Machine-learning estimates, not calculations

| crystal | theory | remark | ideal work of separation [J m-2] |
|---|---|---|---|
| CaSO₄(001) deposited on ZnF₂(100) | surrogate r2SCAN+rVV10 | - | 0.7 |
| Pm-3m PdCu3(110) on R-3c LaAlO3(01-12) | surrogate r2SCAN+rVV10 | this method failed a lab check: work of separation | 1.4 |
| NbSb₂(101̄) deposited on CaAg(111) | surrogate r2SCAN+rVV10 | - | 1.9 |
| Ir₂Si(010) deposited on Ba₃SnO(100) | surrogate r2SCAN+rVV10 | - | 2.1 |
| Pm-3m KHgF3(100) on R-3c Fe2O3(0001) | surrogate r2SCAN+rVV10 | - | 1.7 |
| P63/mcm Hf5Ge3(10-10) on Im-3m W(110) | surrogate r2SCAN+rVV10 | - | 5.2 |
| Rh(100) deposited on Ru₄Si₃(001) | surrogate r2SCAN+rVV10 | - | 5 |
| Mo₃Te₄(112̄0) deposited on In(001) | surrogate r2SCAN+rVV10 | - | 1 |
| P63/mmc LaSeF(0001) on P63/mmc WS2(0001) | surrogate r2SCAN+rVV10 | - | 0.2 |
| Cu₂ZnSnS₄(100) deposited on K₃AuO(100) | surrogate r2SCAN+rVV10 | - | 1.2 |
| YOF(011̄2) deposited on YF₃(101) | surrogate r2SCAN+rVV10 | - | 1.2 |
| Mo₃Al₂C(100) deposited on TaGe₂(101̄0) | surrogate r2SCAN+rVV10 | - | 3.5 |
| Fm-3m Co2FeAl(111) on Pnma BaSi2O5(100) | surrogate r2SCAN+rVV10 | this method failed a lab check: work of separation | 0.3 |
| ZnGa₂O₄(111) deposited on InF₃(011̄2) | surrogate r2SCAN+rVV10 | - | 1.1 |
| NbP(101) deposited on NbSe₂(0001) | surrogate r2SCAN+rVV10 | - | 1.2 |
| Fm-3m HoTe(100) on P63/mcm Y5Ge3(10-10) | surrogate r2SCAN+rVV10 | - | 1.5 |